Estimates for ideal, clean interfaces

orthorhombic cobalt monoboride (001) on an orthorhombic dimolybdenum carbide (010) substrate by ML-predicted r²SCAN+rVV10 -> work of separation W_sep 4.88 J m⁻²
cubic scandium monosulfide (100) on a cubic indium oxide (100) substrate by ML-predicted r²SCAN+rVV10 (remark: this method failed a lab check: work of separation) -> work of separation W_sep 1.27 J m⁻²
osmium(0001) on a pentamolybdenum trisilicide (101) substrate by ML-predicted r²SCAN+rVV10 (remark: this method has passed no lab check, and failed one on pairs that react) -> work of separation W_sep 5.31 J m⁻²
cubic Sr3SnO(100) on a tetragonal ditungsten boride (101) substrate by ML-predicted r²SCAN+rVV10 -> work of separation W_sep 2.21 J m⁻²
anti-ThCr2Si2-type Gd2BiO2(001) on a fluorite calcium fluoride (111) substrate by ML-predicted r²SCAN+rVV10 (remark: this method failed a lab check: work of separation) -> work of separation W_sep 0.87 J m⁻²
cubic yttrium dodecaboride (100) on a tetragonal tungsten disilicide (001) substrate by ML-predicted r²SCAN+rVV10 -> work of separation W_sep 3.36 J m⁻²
orthorhombic nickel germanide (101) on a CsCl-type TbZn(110) substrate by ML-predicted r²SCAN+rVV10 -> work of separation W_sep 2.83 J m⁻²
rhodium(111) on a lithium aluminate (100) substrate by ML-predicted r²SCAN+rVV10 (remark: this method failed a lab check: a work of adhesion's change between two substrates) -> work of separation W_sep 0.77 J m⁻²
cubic ZrIr3(111) on a cubic iridium(111) substrate by ML-predicted r²SCAN+rVV10 -> work of separation W_sep 5.81 J m⁻²
orthorhombic CaTi2O4(010) on a B2 HoRh(110) substrate by ML-predicted r²SCAN+rVV10 -> work of separation W_sep 2.51 J m⁻²
cubic LaRh2(111) on a hexagonal aluminum nitride (0001)B substrate by ML-predicted r²SCAN+rVV10 (remark: this method failed a lab check: work of separation) -> work of separation W_sep 2.64 J m⁻²
cubic silicon(110) on a cubic cesium lead chloride (100) substrate by ML-predicted r²SCAN+rVV10 -> work of separation W_sep 0.83 J m⁻²
orthorhombic Cu3Sn(100) on a L21 Co2FeAl(111) substrate by ML-predicted r²SCAN+rVV10 -> work of separation W_sep 3.36 J m⁻²
orthorhombic BaAg2(112) on an orthorhombic FeAl3Si2(001) substrate by ML-predicted r²SCAN+rVV10 -> work of separation W_sep 2.29 J m⁻²
C40 niobium digermanide (10-11) on a CsCl-type YbPd(111) substrate by ML-predicted r²SCAN+rVV10 -> work of separation W_sep 2.82 J m⁻²
P63/mmc WS2(0001) on Pnma SrH2(011) by ML-predicted r²SCAN+rVV10 -> work of separation W_sep 0.41 J m⁻²
cubic potassium hexachloroplatinate (110) on a cubic SiC2N4(110) substrate by ML-predicted r²SCAN+rVV10 -> work of separation W_sep 0.68 J m⁻²
orthorhombic Ag3Sn(100) on a cubic lithium telluride (111) substrate by ML-predicted r²SCAN+rVV10 (remark: this method failed a lab check: work of separation) -> work of separation W_sep 0.48 J m⁻²
rhombohedral aluminum carbide (0001) on a hexagonal lead iodide (0001) substrate by ML-predicted r²SCAN+rVV10 -> work of separation W_sep 0.26 J m⁻²
fcc aluminum(100) on a β-SiB3(110) substrate by ML-predicted r²SCAN+rVV10 (remark: this method failed a lab check: work of separation) -> work of separation W_sep 2.29 J m⁻²
cubic niobium-germanium(100) on a tetragonal TiGa3(112) substrate by ML-predicted r²SCAN+rVV10 -> work of separation W_sep 3.43 J m⁻²
P63/mmc NiSb(0001) on R-3m CdCN2(01-12) by ML-predicted r²SCAN+rVV10 (remark: this method failed a lab check: work of separation) -> work of separation W_sep 1.62 J m⁻²
AlB2-type ytterbium disilicide (11-21) on an orthorhombic silver metasilicate (001) substrate by ML-predicted r²SCAN+rVV10 (remark: this method failed a lab check: work of separation) -> work of separation W_sep 2.55 J m⁻²
Pnma TlF3(101) on Fm-3m CeO2(111) by ML-predicted r²SCAN+rVV10 -> work of separation W_sep 1.54 J m⁻²
delafossite PtCoO2(01-12) on an orthorhombic copper monotelluride (001) substrate by ML-predicted r²SCAN+rVV10 -> work of separation W_sep 0.62 J m⁻²
cubic ScPt3(100) on a C15 HfMo2(100) substrate by ML-predicted r²SCAN+rVV10 -> work of separation W_sep 5.1 J m⁻²
strontium(111) on a Ta-ended ε-TaN-structured tantalum nitride (0001) substrate by ML-predicted r²SCAN+rVV10 (remark: this method has passed no lab check, and failed one on pairs that react) -> work of separation W_sep 2.7 J m⁻²
cubic niobium-germanium(111) on a rhombohedral yttrium iodide (0001) substrate by ML-predicted r²SCAN+rVV10 (remark: this method failed a lab check: work of separation) -> work of separation W_sep 0.73 J m⁻²
niobium(110) on a tantalum disilicide (0001) substrate by ML-predicted r²SCAN+rVV10 (remark: this method has passed no lab check, and failed one on pairs that react) -> work of separation W_sep 4.83 J m⁻²
Fm-3m HfC(100) on P4/mmm NbRu(110) by ML-predicted r²SCAN+rVV10 -> work of separation W_sep 3.83 J m⁻²
hexagonal zirconium(10-10) on an orthorhombic diniobium carbide (201) substrate by ML-predicted r²SCAN+rVV10 -> work of separation W_sep 4.72 J m⁻²
P-3m1 SiTe2(01-11) on P6/mmm ZrB2(10-11) by ML-predicted r²SCAN+rVV10 -> work of separation W_sep 1.9 J m⁻²